Learned estimates of DFT results for known or invented materials (not first-principles results)

Formula & Space group & Case & Functional & Remark & ε(+1/0) − E$_v$ [eV] \\
\hline
SrCa$_5$O$_6$ & C2/m & $\mathrm{Ti_{Ca}}$ & ML-DFT-HSE06 & further charges may be stable & 4.3 \\
indium(II) sulfide & C2/m & $\mathrm{F_{S}}$ & ML-r2SCAN+rVV10 with HSE06 band edges & further charges may be stable & 1.7 \\